Estimates for ideal, clean interfaces

{"formula": "Pd(111) on C(110) (diamond structure)", "xc": "ML-estimated r2SCAN+rVV10", "remark": "this method failed its lab check", "separation work [J m-2]": 4.1}